Compound & Space group & Theory & Formation energy [eV per atom] \\
\hline
MgSi3Ga & Cmcm & ML-r2SCAN & 0.05 \\
AgCO & R3m & ML-HSE06+D3 & -0.26 \\
Rb2BaCl6 & P-1 & ML-r2SCAN+rVV10 & -2.08 \\
Cs8Te2PbSe6S3 & P2/c & ML-r2SCAN & -1.04 \\
LaPaO4 & C2/c & ML-r2SCAN & -3.90 \\
NH4I & P4/nmm & ML-r2SCAN+rVV10 & -0.48 \\
RbBe2RhF8 & R-3 & ML-r2SCAN+U & -2.90 \\
V2Te3O14 & P2_1/m & ML-r2SCAN+U & -1.47 \\